Estimates for ideal, clean interfaces

formula & method & remark & result \\
\hline
Ir(111) bonded to Mo₂C(101) & ML-r²SCAN+rVV10 & this method has passed no lab check, and failed one on pairs that react & ideal work of separation (W_sep) 4.46 J m-2 \\
P6/mmm YB2(10-11) on I4/mmm Bi2O2Se(103) & ML-r²SCAN+rVV10 & this method failed a lab check: work of separation & separation work 2.2 J m-2 \\
Li₃Sb(100) [Fm3̄m]/Sr₃GeO(010) [Pnma] & ML-r²SCAN+rVV10 & - & separation work 1.3 J m-2 \\
TiAl(101) bonded to LiGaO₂(100) & ML-r²SCAN+rVV10 & this method failed a lab check: a work of adhesion's change between two substrates & ideal work of separation (W_sep) 2.45 J m-2 \\